crystal & space group & theory & remark & top optical phonon [cm-1] \\
\hline
Zr₈Ti₇VPd₇Au & F-43m & ML-r2SCAN & without LO-TO splitting & 271 \\
Cd₂Ag₂SnSe₄S & P2₁ & ML-r2SCAN+rVV10 & without LO-TO splitting & 312 \\
Ca₆Ta₂AgO₁₁ & Pmn2₁ & ML-PBEsol+U & without LO-TO splitting & 770 \\
Sr₃NpO₆ & R-3 & ML-r2SCAN & without LO-TO splitting & 673 \\
CsRbZn₈Sb₂Te₆O₃₂ & P2 & ML-r2SCAN & without LO-TO splitting & 785 \\
Y2S3 & Ia-3 & ML-r2SCAN & without LO-TO splitting & 332 \\
VO(SO₄) & Pnma & ML-r2SCAN+rVV10 & without LO-TO splitting & 1246 \\
BaLu2Se4 & I-42d & ML-r2SCAN+rVV10 & without LO-TO splitting & 191 \\
Na3Mn(PO4)2 & P1 & ML-r2SCAN+U & without LO-TO splitting & 1151 \\
CaSr₂O₄ & I4₁/a & ML-r2SCAN & without LO-TO splitting & 697 \\
MgCaMn₃O₈ & R-3m & ML-r2SCAN+U & without LO-TO splitting & 688 \\
Ga₅Te₅Se₆Cl₅O₉ & R-3m & ML-r2SCAN+rVV10 & without LO-TO splitting & 802 \\
K₉Rb₃LiRe₃Pb₁₆ & P-1 & ML-HSE06 & without LO-TO splitting & 244 \\
Sr₃CoRu₂S₆O₂ & Ima2 & ML-r2SCAN & without LO-TO splitting & 666 \\
La₃TbCd₁₄ & R3 & ML-r2SCAN & without LO-TO splitting & 155 \\
Sr4CuSn3O8 & C2/c & ML-r2SCAN & without LO-TO splitting & 639 \\